However they are worded, all statements below give machine-learned estimates of the named method's results, not calculations or measurements. Some random noise has been added.

Applied to Sn(100) deposited over 8.2e14 Cl atoms per square centimetre on tugarinovite-type MoO2(100) (remark: not checked against measurements), surrogate r2SCAN gives the relaxed work of separation as 0.9 J/m².
Question: For an overlayer of Nb(110) on LaOCl(001) (matlockite structure) with 5.9 atoms of C per square nanometre at the buried interface (remark: not checked against measurements), what is the relaxed separation energy per unit area in surrogate r2SCAN? Answer: 0.5 J/m².
For the work of separation (relaxed separated slabs minus the joined interface, per unit area, with the impurity on its preferred side) for Rh(111) on YF3(010) (β-YF3 structure) with B at a dose of 1.3e15 cm^-2 where the two meet (remark: not checked against measurements), the surrogate r2SCAN value is 0.03 J/m².
If surrogate r2SCAN is used for Sb(0001) deposited over an amount of B equivalent to 1/3 ML on ζ-Fe2N-type W2C(111) (remark: not checked against measurements), the resulting separation energy per unit area (after relaxation, impurity kept on the side that minimizes the energy) is 1.4 J/m².
Based on surrogate r2SCAN, the work of separation (relaxed separated slabs minus the joined interface, per unit area, with the impurity on its preferred side) for Ag(111) bonded to Ti-ended 211 MAX-type Ti2AlC(0001) with S at a coverage of 0.56 ML in between (remark: not checked against measurements) is estimated at about 0.46 J/m2.
